Formula; Method; Remark; Electron barrier from the first layer into the second [eV]
PbZr₀.₂₅Hf₀.₇₅O₃/K₀.₅Na₀.₅TaO₃ interface grown on GdScO₃(001); an ML model of a dielectric-dependent hybrid with spin–orbit coupling; this method failed a lab check; -0.22
β-Al₀.₇₅In₀.₂₅GaO₃/β-Al₁.₂₅In₀.₂₅Ga₀.₅O₃ interface grown on β-AlGaO₃(001); an ML model of a dielectric-dependent hybrid with spin–orbit coupling; this method failed a lab check; 0.24
Sr₀.₅Pb₀.₅TiO₃/SrHfO₃ interface grown on BaHf₀.₂₅Ti₀.₇₅O₃(001); an ML model of a dielectric-dependent hybrid with spin–orbit coupling; this method failed a lab check; 2.33
KTa₀.₅Sb₀.₅O₃/KTaO₃ interface grown on NdScO₃(001); an ML model of a dielectric-dependent hybrid with spin–orbit coupling; this method failed a lab check; -0.77